Predictions of a model fitted to DFT for known or invented materials:

compound & method & remark & hole barrier from the first layer into the second [eV] \\
\hline
interface of LaSc0.75Ga0.25O3 with Y0.5La0.5ScO3 grown on SrTiO3(001) & an ML model of a dielectric-dependent hybrid with spin–orbit coupling & this method failed a lab check & 0.0 \\
interface of β-Ga0.5Al1.5O3 with β-Ga1.25Al0.75O3 grown on β-Al0.75In0.25GaO3(010) & an ML model of a dielectric-dependent hybrid with spin–orbit coupling & this method failed a lab check & -0.2 \\
interface of KTaO3 with AgTaO3 grown on Ba0.5Sr0.5TiO3(001) & an ML model of a dielectric-dependent hybrid with spin–orbit coupling & this method failed a lab check & -0.7 \\
interface of β-Ga1.75In0.25O3 with β-AlGa0.75In0.25O3 grown on β-Al0.5Ga1.5O3(010) & an ML model of a dielectric-dependent hybrid with spin–orbit coupling & this method failed a lab check & 0.1 \\
interface of Bi0.5La0.5InO3 with SrHfO3 grown on Ba0.5Sr0.5TiO3(001) & an ML model of a dielectric-dependent hybrid with spin–orbit coupling & this method failed a lab check & 1.2 \\
interface of SrSnO3 with Ba0.5Pb0.5Sn0.25Ti0.75O3 grown on Sr0.5Pb0.5TiO3(001) & an ML model of a dielectric-dependent hybrid with spin–orbit coupling & this method failed a lab check & -1.5 \\
interface of Ba0.5Sr0.5Zr0.25Sn0.75O3 with SrSnO3 grown on KTaO3(001) & an ML model of a dielectric-dependent hybrid with spin–orbit coupling & this method failed a lab check & 0.1 \\
interface of La0.5Bi0.5Sc0.25Lu0.75O3 with Pb0.5Ca0.5SnO3 grown on PbHfO3(001) & an ML model of a dielectric-dependent hybrid with spin–orbit coupling & this method failed a lab check & 0.3 \\
interface of PbTi0.75Hf0.25O3 with SrSnO3 grown on KNbO3(001) & an ML model of a dielectric-dependent hybrid with spin–orbit coupling & this method failed a lab check & 1.7 \\
interface of SrTiO3 with SrSn0.5Zr0.5O3 grown on KTa0.25Nb0.75O3(001) & an ML model of a dielectric-dependent hybrid with spin–orbit coupling & this method failed a lab check & 1.0 \\
interface of BaTiO3 with KSb0.75Ta0.25O3 grown on KNbO3(001) & an ML model of a dielectric-dependent hybrid with spin–orbit coupling & this method failed a lab check & 0.7 \\
interface of NaSbO3 with LaAlO3 grown on BiAlO3(001) & an ML model of a dielectric-dependent hybrid with spin–orbit coupling & this method failed a lab check & -0.9 \\
interface of β-Ga1.25Al0.75O3 with β-Al1.25In0.25Ga0.5O3 grown on β-In2O3(001) & an ML model of a dielectric-dependent hybrid with spin–orbit coupling & this method failed a lab check & 0.2 \\
interface of Na0.5K0.5TaO3 with SrTiO3 grown on KNbO3(001) & an ML model of a dielectric-dependent hybrid with spin–orbit coupling & this method failed a lab check & -0.4 \\
interface of SrSnO3 with Pb0.5Ca0.5HfO3 grown on AgNbO3(001) & an ML model of a dielectric-dependent hybrid with spin–orbit coupling & this method failed a lab check & -1.9 \\
interface of Pb0.5Ba0.5TiO3 with BiInO3 grown on SrZr0.5Ti0.5O3(001) & an ML model of a dielectric-dependent hybrid with spin–orbit coupling & this method failed a lab check & 0.0 \\
LaAl0.75In0.25O3/NaSbO3 on NaSbO3(001) & an ML model of a dielectric-dependent hybrid with spin–orbit coupling & this method failed a lab check & 0.9 \\
interface of KNbO3 with PbTiO3 grown on La0.5Y0.5ScO3(001) & an ML model of a dielectric-dependent hybrid with spin–orbit coupling & this method failed a lab check & -0.9 \\
interface of BaTiO3 with SrSn0.75Hf0.25O3 grown on Ba0.5Sr0.5HfO3(001) & an ML model of a dielectric-dependent hybrid with spin–orbit coupling & this method failed a lab check & 1.0 \\
β-Al0.75In0.25GaO3/β-Al1.25Ga0.75O3 on β-Ga2O3(001) & an ML model of a dielectric-dependent hybrid with spin–orbit coupling & this method failed a lab check & 0.2 \\
interface of β-Ga1.25Al0.75O3 with β-Ga0.5Al1.5O3 grown on β-Al0.5Ga1.5O3(−201) & an ML model of a dielectric-dependent hybrid with spin–orbit coupling & this method failed a lab check & 0.3 \\
interface of SrGe0.25Hf0.75O3 with PbTiO3 grown on LaAl0.75Sc0.25O3(001) & an ML model of a dielectric-dependent hybrid with spin–orbit coupling & this method failed a lab check & -1.6 \\
interface of LaAlO3 with K0.5Na0.5Ta0.5Sb0.5O3 grown on BiScO3(001) & an ML model of a dielectric-dependent hybrid with spin–orbit coupling & this method failed a lab check & 0.5 \\
interface of SrHfO3 with SrSnO3 grown on BaSn0.5Ti0.5O3(001) & an ML model of a dielectric-dependent hybrid with spin–orbit coupling & this method failed a lab check & 0.2 \\
interface of KNbO3 with Sr0.5Ba0.5TiO3 grown on BaSnO3(001) & an ML model of a dielectric-dependent hybrid with spin–orbit coupling & this method failed a lab check & 0.0 \\
interface of SrGeO3 with SrSnO3 grown on YGa0.25Lu0.75O3(001) & an ML model of a dielectric-dependent hybrid with spin–orbit coupling & this method failed a lab check & 0.9 \\
SrZr0.25Ge0.75O3/LaAl0.75Y0.25O3 on K0.5Na0.5TaO3(001) & an ML model of a dielectric-dependent hybrid with spin–orbit coupling & this method failed a lab check & 0.0 \\
NaNbO3/PbHfO3 on Ba0.5Pb0.5Hf0.5Ti0.5O3(001) & an ML model of a dielectric-dependent hybrid with spin–orbit coupling & this method failed a lab check & -0.6 \\
interface of AgTaO3 with Na0.5K0.5SbO3 grown on CaTiO3(001) & an ML model of a dielectric-dependent hybrid with spin–orbit coupling & this method failed a lab check & 1.6 \\
PbZrO3/Ba0.5Ca0.5TiO3 on Sr0.5Pb0.5ZrO3(001) & an ML model of a dielectric-dependent hybrid with spin–orbit coupling & this method failed a lab check & 0.4 \\
interface of β-AlGaO3 with β-Ga1.25Al0.75O3 grown on β-Al0.25In0.5Ga1.25O3(010) & an ML model of a dielectric-dependent hybrid with spin–orbit coupling & this method failed a lab check & 0.0 \\
interface of SrZrO3 with Sr0.5Ba0.5TiO3 grown on KTaO3(001) & an ML model of a dielectric-dependent hybrid with spin–orbit coupling & this method failed a lab check & -0.8 \\